Surrogate-model predictions

1. Mo2N(001)/FeSi(110) stack: ML-r2SCAN+rVV10 (remark: this method failed a lab check: work of separation) work of separation 3.66 J/m²
2. V2O5(001)/TbVO4(100) stack: ML-r2SCAN+rVV10 work of separation 0.53 J/m²
3. Ag2SeO4(001)/Tl2O(0001) stack: ML-r2SCAN+rVV10 work of separation 0.57 J/m²
4. interface between Sb(0001) and SrF2(110): ML-r2SCAN+rVV10 (remark: this method failed a lab check: a work of adhesion's change between two substrates) work of separation 0.22 J/m²
5. Ag2SiS3(001)/PbS(100) stack: ML-r2SCAN+rVV10 work of separation 0.43 J/m²
6. Ta2B(001)/Nb2Se9(001) stack: ML-r2SCAN+rVV10 (remark: this method failed a lab check: work of separation) work of separation 3.67 J/m²
7. tetragonal BaTiO3(110)/PtO2(010) stack: ML-r2SCAN+rVV10 work of separation 1.69 J/m²
8. Pd2B(110)/PtSe2(0001) stack: ML-r2SCAN+rVV10 work of separation 1.03 J/m²
9. YbHg(110)/ScB12(110) stack: ML-r2SCAN+rVV10 work of separation 2.88 J/m²
10. Os(0001) on CaTiO3(001) (orthorhombic perovskite structure): ML-r2SCAN+rVV10 (remark: this method failed a lab check: a work of adhesion's change between two substrates) work of separation 1.51 J/m²
11. K(110) on KBr(001) (rock salt structure): ML-r2SCAN+rVV10 (remark: this method failed a lab check: a work of adhesion's change between two substrates) work of separation 0.19 J/m²
12. P-3m1 Sc2C(0001) on I4/mcm CuAl2(110): ML-r2SCAN+rVV10 work of separation 2.78 J/m²
13. interface between Sc(0001) and B-terminated AlB2(0001): ML-r2SCAN+rVV10 (remark: this method has passed no lab check, and failed one on pairs that react) work of separation 5.02 J/m²
14. V2GaC(0001)/HoHg(110) stack: ML-r2SCAN+rVV10 work of separation 3.18 J/m²
15. interface between AgMg(110) and TaN-terminated tungsten carbide-type TaN(10−11): ML-r2SCAN+rVV10 (remark: this method has passed no lab check, and failed one on pairs that react) work of separation 2.39 J/m²
16. Cu(111)/BaAgSb(0001) stack: ML-r2SCAN+rVV10 (remark: this method failed a lab check: work of separation) work of separation 0.82 J/m²
17. P213 CoSi(110) on Fm-3m BaS(100): ML-r2SCAN+rVV10 (remark: this method failed a lab check: work of separation) work of separation 0.71 J/m²
18. P6/mmm YCu5(0001) on Pbca PdSe2(001): ML-r2SCAN+rVV10 (remark: this method failed a lab check: work of separation) work of separation 1.96 J/m²
19. CuTe(001)/TiO(001) stack: ML-r2SCAN+rVV10 work of separation 1.25 J/m²
20. SrHCl(001)/tetragonal ZrO2(001) stack: ML-r2SCAN+rVV10 work of separation 0.26 J/m²
21. Nb3Ge(111)/Ti5Si3(0001) stack: ML-r2SCAN+rVV10 work of separation 4.43 J/m²
22. LuMg(110)/Hf3Ge2(110) stack: ML-r2SCAN+rVV10 work of separation 3.38 J/m²
23. ZrH2(101)/ZrRu(111) stack: ML-r2SCAN+rVV10 work of separation 3.02 J/m²
24. AlB2-type YSi2(10-10)/MnPt(101) stack: ML-r2SCAN+rVV10 work of separation 2.86 J/m²
25. rhombohedral Al2O3(0001)/BaCl2(001) stack: ML-r2SCAN+rVV10 work of separation 1.26 J/m²
26. Ta3Al2C(100)/CdAs2O6(10-12) stack: ML-r2SCAN+rVV10 (remark: this method failed a lab check: work of separation) work of separation 2.96 J/m²
27. Ag(100)/Al5C3N(0001) stack: ML-r2SCAN+rVV10 (remark: this method failed a lab check: work of separation) work of separation 1.34 J/m²
28. Fd-3m Fe3O4(110) on R-3m LiPb(11-20): ML-r2SCAN+rVV10 work of separation 1.33 J/m²
29. Fm-3m NiSi2(111) on Pm-3m PrB6(111): ML-r2SCAN+rVV10 work of separation 1.57 J/m²
30. Pd16S7(110)/RbO(011) stack: ML-r2SCAN+rVV10 (remark: this method failed a lab check: work of separation) work of separation 0.82 J/m²
31. HfMo2(110)/RbTbSe2(10-14) stack: ML-r2SCAN+rVV10 (remark: this method failed a lab check: work of separation) work of separation 1.59 J/m²
32. I4/mmm WSi2(110) on Pa-3 PdSb2(111): ML-r2SCAN+rVV10 work of separation 2.95 J/m²